{"formula": "amorphous tellurium barium magnesium tin oxide (Ba/(Te+Ba+Mg+Sn) = 0.22, Mg/(Te+Ba+Mg+Sn) = 0.17, Sn/(Te+Ba+Mg+Sn) = 0.13)", "xc": "ML-r²SCAN", "remark": "a learned potential made the glass", "low-frequency dielectric constant": 13.9}
{"formula": "FeNi2Sn2As", "sg": "Pnma", "case": "(001) surface", "xc": "ML-r²SCAN", "surface formation energy [J/m^2]": 1.06}
{"formula": "bilayer NbOsSe4", "xc": "ML-r²SCAN+rVV10", "remark": "this method failed a lab check", "reversible work of separation per unit interface area [J/m^2]": 0.366}
{"formula": "ordered Ba0.6Ca0.4O", "sg": "P-3m1", "xc": "ML-r²SCAN", "electron effective mass m* [m₀]": 0.68}
{"formula": "Mg3CTe", "sg": "Pm-3m", "xc": "ML-r²SCAN+rVV10", "heat of formation [eV per atom]": -0.32}
{"formula": "CrThSe3", "sg": "Pnma", "case": "vanadium substitutional on Th", "xc": "ML-DD-RSH-CAM", "remark": "further charges may be stable", "ε(-/0) − E_v [eV]": 0.17}
{"formula": "As4S4", "sg": "P21/c", "case": "H in an interstitial position", "xc": "an ML model of the study of a defect (r²SCAN+rVV10, against HSE06's band edges)", "remark": "further charges may be stable", "defect formation energy E_f (E_F at midgap, most favorable chemical potentials) [eV]": 1.54}
{"formula": "Ti6Ru6OsAs", "sg": "C2/m", "case": "(2 0 1) surface", "xc": "ML-r²SCAN", "surface formation energy [J/m^2]": 2.75}
{"formula": "Mg2TiAg3Pd2", "sg": "P4/mmm", "xc": "ML-r²SCAN", "plasma frequency ω_p [eV]": 4.49}
{"formula": "Cr(110) on MoSi2(001) (molybdenum disilicide structure)", "xc": "ML-r²SCAN+rVV10", "remark": "this method failed a lab check", "interfacial cleavage energy [J/m^2]": 4.22}
{"formula": "LaCdI", "sg": "P-3m1", "xc": "ML-HSE", "predicted VBM–CBM gap [eV]": 0.00}
{"formula": "Mo3Si on GaN(0001)", "xc": "ML-r²SCAN", "interfacial energy [J/m^2]": 1.86}